# Surrogate-model predictions for materials that may not exist

[ML-r2SCAN+rVV10] ScSeS (#14): shear modulus = 42.4 GPa